Calculated results with some random noise added

beta-gallium oxide (C2/m, monoclinic), Ca–vacancy complex (CaGa–VO)
functional: approximate HSE06
transition level above valence band (+2/+1): 0.34 eV

m-hafnium oxide, Zr–Zr complex (ZrHf–ZrHf)
functional: approximate HSE06
binding energy (positive if they attract) (Zr_Hf(0) + Zr_Hf(0) → Zr_Hf–Zr_Hf(0)): 0.34 eV

θ-alumina, vacant Al site (VAl)
functional: approximate HSE06
remark: the host may rearrange around v_Al(+1)
transition level below conduction band (+1/0): 6.09 eV

4H-silicon carbide (P6₃mc, hexagonal), O–O complex (O_C–Oᵢ)
functional: approximate HSE06
binding energy (positive if they attract) (O_C(0) + O_i(0) → O_C–O_i(0)): 4.72 eV

GaN (gallium nitride), P–Ga complex (P_N–Gaᵢ)
functional: approximate HSE06
binding energy (positive if they attract) (between neutral defects): 0.67 eV